Gd6ZnRu2O13 [Pbcn], O vacancy; ML-HSE06 (remark: further charges may be stable); (+/0) CTL above the VBM 1.19 eV